1L molybdenum ditelluride in contact with iron(100) was studied in ML-r2SCAN+rVV10, where its W$_{ad}$ (unrelaxed) equals 1.21 J/m2.

Within ML-r2SCAN+rVV10, 1L gallium(II) sulfide in contact with zirconium silicon selenide is found to have a W$_{ad}$ (unrelaxed) of 0.25 J/m2.